Machine-learning estimates, not calculations

{"formula": "cubic Y2O3", "sg": "Ia-3", "case": "Mo on Y's site next to interstitial O", "xc": "surrogate HSE", "remark": "shallow levels aren't counted", "transition level (3+/+) above Ev [eV]": 0.99}
{"formula": "4H-SiC", "sg": "P63mc", "case": "interstitial C next to interstitial Fe", "xc": "estimated HSE", "remark": "shallow levels aren't counted", "acceptor level (0/-) above Ev [eV]": 2.57}
{"formula": "h-boron nitride", "case": "Cuᵢ–Naᵢ complex", "xc": "estimated HSE", "remark": "shallow levels aren't counted", "triple donor level (3+/2+) above Ev [eV]": 0.04}
{"formula": "beta-silicon nitride", "sg": "P6₃/m", "case": "Ga_N–Na_Si complex", "xc": "ML-predicted HSE", "remark": "shallow levels aren't counted", "donor level (+/0) above Ev [eV]": 1.72}
{"formula": "zircon (ZrSiO₄)", "case": "Cd_Zr–Hf_Zr complex", "xc": "surrogate HSE", "remark": "shallow levels aren't counted", "donor level (+/0) above Ev [eV]": 0.23}
{"formula": "cubic indium oxide", "case": "Mo_In–Liᵢ complex", "xc": "ML-estimated HSE", "remark": "shallow levels aren't counted", "triple donor level (3+/2+) above Ev [eV]": 1.99}
{"formula": "monoclinic ZrO2", "sg": "P21/c", "case": "La on Zr's site next to interstitial N", "xc": "estimated HSE", "remark": "shallow levels aren't counted", "triple donor level (3+/2+) above Ev [eV]": 0.44}
{"formula": "B3 aluminum arsenide", "case": "Sc_Al–Ta_Al complex", "xc": "ML-predicted HSE", "remark": "shallow levels aren't counted", "donor level (+/0) above Ev [eV]": 1.36}
{"formula": "ferroelectric orthorhombic hafnium oxide", "case": "B_Hf–N_O complex", "xc": "ML-predicted HSE", "remark": "shallow levels aren't counted", "transition level (0/2-) above Ev [eV]": 2.56}
{"formula": "alpha-gallium nitride", "case": "Sc_Ga–Cuᵢ complex", "xc": "surrogate HSE", "remark": "shallow levels aren't counted", "transition level (+/-) above Ev [eV]": 3.08}
{"formula": "rutile TiO2", "sg": "P42/mnm", "case": "Sr on Ti's site next to interstitial C", "xc": "estimated HSE", "remark": "shallow levels aren't counted", "triple acceptor level (2-/3-) above Ev [eV]": 3.11}
{"formula": "rhombohedral lanthanum aluminate", "case": "B_Al–Va_Al complex", "xc": "ML-estimated HSE", "remark": "shallow levels aren't counted", "acceptor level (0/-) above Ev [eV]": 1.09}
{"formula": "cubic gallium arsenide", "case": "P_Ga–P_Ga complex", "xc": "ML-HSE", "remark": "shallow levels aren't counted", "transition level (2+/0) above Ev [eV]": 0.95}
{"formula": "wurtzite AlN", "sg": "P63mc", "case": "Li on Al's site next to interstitial O", "xc": "ML-predicted HSE", "remark": "shallow levels aren't counted", "double acceptor level (-/2-) above Ev [eV]": 2.23}
{"formula": "HfZrO4", "sg": "Pc", "case": "Ag on Hf's site next to interstitial Fe, an ordered alloy", "xc": "ML-predicted HSE", "remark": "shallow levels aren't counted", "transition level (3-/4-) above Ev [eV]": 5.5}
{"formula": "cubic diamond (carbon)", "case": "P_C–Feᵢ complex", "xc": "surrogate HSE", "remark": "shallow levels aren't counted", "donor level (+/0) above Ev [eV]": 3.35}